Calculated results with some random noise added

alpha-quartz SiO2 (space group P3221), substitutional B on the Si site next to one Cu atom in an interstitial position | approximate HSE06 | neutral-state association energy 6.28 eV
m-HfO2, In on Hf's site next to Ta on Hf's site | approximate HSE06 | binding energy for all-neutral constituents 4.19 eV
wurtzite GaN, C replacing a N atom next to F on the N site | approximate HSE06 (remark: the host may rearrange around C_N(+3)) | binding energy when E_F lies at the valence band's top -0.09 eV
Al2O3 (space group C2/m), interstitial vanadium diffusion, θ-phase, charge state +3, unpaired electrons: 2 | approximate r2SCAN | migration barrier along [0 1 0] 1.07 eV
HfZrO4 (space group Pc), Ga replacing a Hf atom paired with an extra, interstitial H atom, an ordered alloy | approximate HSE06 | binding energy (positive if they attract) (Ga_Hf(0) + H_i(+1) → Ga_Hf–H_i(+1)) 0.4 eV
Si, interstitial Co atoms in the +1 charge state, diamond-cubic, unpaired electrons: 2 | approximate r2SCAN | migration barrier (in all three dimensions) 0.9 eV
ZB GaAs, complex of Mg at a Ga site and a H interstitial | approximate HSE06 | complex binding energy with E_F at the conduction band's bottom -0.35 eV
monoclinic ZrO2, complex of nitrogen replacing an oxygen atom and a vacancy on the oxygen site | approximate HSE06 (remark: at or just beyond a band edge in HSE06) | thermodynamic charge transition level (-1/-2) from the valence band 4.96 eV
4H-SiC, P_C-V_Si pair | approximate HSE06 (remark: P_C–v_Si can rearrange into a lower defect; v_Si(-4) may not be converged; v_Si can rearrange into a lower defect) | pair binding energy at total charge -3 3.74 eV
C (space group Fd-3m), N_C-S_C pair | approximate HSE06 | energy of the +2/+1 transition above the valence band top 0.82 eV
β-Si3N4, complex of a C atom occupying a N site and C replacing a Si atom | approximate HSE06 | charge-conserving binding energy for C_N(+1) + C_Si(+1) + h⁺ → C_N–C_Si(+3) 0.64 eV
ZnSe (space group F-43m), S interstitial in the 0 charge state, zinc-blende | approximate r2SCAN | rate-limiting migration barrier (in all three dimensions) 0.66 eV
zinc-blende InP, complex of Sn on the In site and the P vacancy | approximate HSE06 (remark: at or just beyond a band edge in HSE06) | energy of the 0/-1 transition above the valence band top 1.33 eV
zinc-blende ZnS, complex of an Ag_Zn substitution and a missing zinc atom | approximate HSE06 (remark: the host may rearrange around Ag_Zn–v_Zn(0); Ag_Zn–v_Zn can rearrange into a lower defect) | neutral complex dissociation energy 0.05 eV
BN (space group F-43m), nearest-neighbor pair of O at a N site and a C atom occupying a B site | approximate HSE06 | complex binding energy with E_F at mid-gap -0.86 eV
rock-salt magnesia, interstitial vanadium diffusion, charge state +2, unpaired electrons: 3 | approximate r2SCAN (remark: In r2SCAN a form with the displaced host atom further from the guest, or the host further rearranged, lies up to 0.2 eV below the lowest compact form) | migration barrier for 3D percolation 1.18 eV
bulk 2H-MoS2, Nb substituting for Mo as a nearest neighbour of N on the S sublattice | approximate HSE06 | binding energy (positive if they attract) (N_S(0) + Nb_Mo(-1) → N_S–Nb_Mo(-1)) 0.01 eV